Machine-learning estimates, not calculations

{"formula": "h-BN", "sg": "P6_3/mmc", "case": "B-site Ti adjacent to B-site Hf", "xc": "ML-HSE06", "E_bind for Hf(B)⁺ + Ti(B)⁺ -> (Hf(B)-Ti(B))²⁺ (energy cost of separating the pair) [eV]": -0.31}
{"formula": "β-Ga2O3", "sg": "C2/m", "case": "Ga interstitial adjacent to F at an interstitial site", "xc": "ML-estimated HSE06", "E_bind for Fermi level at the host's own trapped hole's level (energy cost of separating the pair) [eV]": 0.26}
{"formula": "zinc-blende GaP", "sg": "F-43m", "case": "Be on Ga's site next to Fe on Ga's site", "xc": "ML-estimated HSE06", "E_bind for Be(Ga)⁻ + Fe(Ga)⁰ -> (Be(Ga)-Fe(Ga))⁻ (energy cost of separating the pair) [eV]": 0.04}
{"formula": "zinc-blende ZnSe", "sg": "F-43m", "case": "Be on Zn's site next to interstitial H", "xc": "ML-HSE06", "E_bind for neutral pair from neutral constituents (energy cost of separating the pair) [eV]": 0.29}
{"formula": "beta-Si3N4", "sg": "P6_3/m", "case": "C at an interstitial site adjacent to Si-site Ti", "xc": "surrogate HSE06", "E_bind for Ti(Si)⁰ + C(i)²⁺ -> (Ti(Si)-C(i))²⁺ (energy cost of separating the pair) [eV]": 0.55}
{"formula": "m-HfO2", "case": "Hf-site Nb adjacent to Hf-site In", "xc": "surrogate HSE06", "E_bind for In(Hf)⁻ + Nb(Hf)⁺ -> (In(Hf)-Nb(Hf))⁰ (energy cost of separating the pair) [eV]": 0.34}
{"formula": "4H-SiC", "case": "Cl at an interstitial site adjacent to Si-site As", "xc": "surrogate HSE06", "E_bind for As(Si)⁺ + Cl(i)⁺ -> (As(Si)-Cl(i))²⁺ (energy cost of separating the pair) [eV]": -0.48}
{"formula": "GaAs", "case": "Ga-site Si adjacent to Ga-site In", "xc": "ML-HSE06", "E_bind for EF at midgap (energy cost of separating the pair) [eV]": 0.02}
{"formula": "rutile SnO2", "case": "Sn-site Ca adjacent to Sn-site Be", "xc": "surrogate HSE06", "E_bind for Be(Sn)⁺ + Ca(Sn)⁰ -> (Be(Sn)-Ca(Sn))⁺ (energy cost of separating the pair) [eV]": 1.82}
{"formula": "ZnO", "case": "K at an interstitial site adjacent to H at an interstitial site", "xc": "ML-HSE06", "E_bind for H(i)⁺ + K(i)⁺ -> (H(i)-K(i))²⁺ (energy cost of separating the pair) [eV]": -0.33}
{"formula": "AlAs", "case": "N at an interstitial site adjacent to Al-site Ga", "xc": "estimated HSE06", "E_bind for Ga(Al)⁰ + N(i)⁻ -> (Ga(Al)-N(i))⁻ (energy cost of separating the pair) [eV]": 0.11}
{"formula": "alpha-Al2O3", "sg": "R-3c", "case": "N on O's site next to interstitial F", "xc": "estimated HSE06", "E_bind for N(O)⁺ + F(i)⁰ -> (N(O)-F(i))⁺ (energy cost of separating the pair) [eV]": 2.18}